Machine-learning estimates, not calculations

monoclinic ZrO2 (space group P21/c, #14), W–Be defect pair (W(Zr)–Be(Zr)) / ML-predicted HSE06 / binding energy (positive if they attract) (Be_Zr(-2) + W_Zr(+1) → Be_Zr–W_Zr(-1)): 0.72 eV
beta-Ga2O3, Cu–Ca defect pair (Cu(i)–Ca(Ga)) / ML-estimated HSE06 (remark: shallow levels aren't counted) / transition level above valence band (+2/+1): 0.3 eV